{"formula": "CeY4TiBeGa12", "sg": "Im-3m", "xc": "ML-r2SCAN+rVV10, quasi-harmonic to first order", "r²SCAN orientation-averaged coefficient of linear thermal expansion at room temperature [ppm/K]": 13}
{"formula": "β-tungsten", "case": "dilute O solute", "xc": "ML-r2SCAN", "E_sol relative to the pure solute element [eV]": 0.6}